Surrogate-model predictions

Formula	Space group	Case	Theory	Result
m-HfO<sub>2</sub>	-	C<sub>i</sub>-F<sub>i</sub> complex	estimated HSE06 hybrid DFT	E<sub>bind</sub> (positive if bound) for C<sub>i</sub>[+] + F<sub>i</sub>[-] ⇌ (C<sub>i</sub>–F<sub>i</sub>)[0] 0.97 eV
SiC	F-43m, cubic	As<sub>i</sub> diffusion, 3C, singly negative	ML-r2SCAN meta-GGA	migration barrier 1.74 eV
β-Ga<sub>2</sub>O<sub>3</sub>	-	In<sub>Ga</sub>-Zn<sub>Ga</sub> complex	surrogate HSE06 hybrid DFT	E<sub>bind</sub> (positive if bound) for In<sub>Ga</sub>[0] + Zn<sub>Ga</sub>[+] ⇌ (In<sub>Ga</sub>–Zn<sub>Ga</sub>)[+] 0.01 eV
Al<sub>2</sub>O<sub>3</sub>	R-3c, rhombohedral	Bi<sub>i</sub> diffusion, corundum, net charge +5	ML-r2SCAN meta-GGA	migration barrier 4.63 eV